Machine-learning estimates, not calculations

Si2N2O (space group Cmc21), nearest-neighbor pair of interstitial Co and Cl on the N site by estimated HSE06 (remark: shallow levels aren't counted) → CBM-referenced depth of ε(+1/-1) 2.01 eV
4H-SiC, one P atom in place of a host C atom next to a vacancy left by a missing C atom by estimated HSE06 → binding energy with pair and constituents neutral 1.81 eV
bixbyite In2O3, Cu_In-Li_i pair by ML-estimated HSE06 (remark: shallow levels aren't counted) → transition level above valence band (+1/0) 0.84 eV
zircon-type HfSiO4, one W atom in place of a host Si atom paired with Nb substituting for Hf at nearest-neighbour distance by ML-HSE06 (remark: shallow levels aren't counted) → 0/-1 thermodynamic level (from VBM) 5.03 eV
Y2O3, Na on interstitial sites, q = +1, bixbyite by estimated r2SCAN → rate-limiting migration barrier 1.43 eV
zinc-blende SiGe (space group F-43m), V_Si vacancy beside S in place of one Ge atom, an ordered alloy by ML-predicted HSE06 → stabilization energy of the pair in S_Ge(0) + v_Si(-2) → S_Ge–v_Si(-2) 2.64 eV
Ga2O3, Cd_int(+2), β-phase by ML-estimated r2SCAN → long-range migration barrier 0.58 eV
monoclinic HfO2 (space group P21/c), complex of a Re_Hf substitution and Ti on the Hf site by ML-HSE06 (remark: shallow levels aren't counted) → thermodynamic charge transition level (-1/-2) from the valence band 5.03 eV
rutile SnO2 (space group P42/mnm), Sc on Sn's site next to Sn on O's site by ML-HSE06 → binding energy of the complex formed via Sc_Sn(-1) + Sn_O(+6) → Sc_Sn–Sn_O(+5) 4.2 eV
wurtzite AlN (space group P63mc), nearest-neighbor pair of a potassium atom at an interstitial site and a C_Al substitution by ML-estimated HSE06 (remark: shallow levels aren't counted) → ε(0/-1) − E_V 4.36 eV
alpha-GaN, Al on Ga's site next to P on Ga's site by ML-estimated HSE06 → E_B (neutral) 0.1 eV
quartz-type GeO2, Fe at an interstitial site paired with the N-on-O substitution at nearest-neighbour distance by surrogate HSE06 (remark: shallow levels aren't counted) → 0/-1 ionization level above the VBM 4.93 eV
CaF2 (space group Fm-3m), Y on the Ca site paired with a Ca vacancy with charge -1, fluorite-type by surrogate r2SCAN → migration energy 2.82 eV
cubic Sc2O3, Mg on the Sc sublattice directly beside the Be interstitial by ML-estimated HSE06 (remark: shallow levels aren't counted) → +1/-1 charge-state transition energy above the VBM 5.06 eV
zircon, ZrSiO4, S(i)^+2 by surrogate r2SCAN → long-range migration barrier 1.21 eV
ZnSe (space group F-43m), diffusing Sn interstitials, q = +2, zinc-blende by surrogate HSE06 → energy barrier for diffusion (excluding formation) 1.04 eV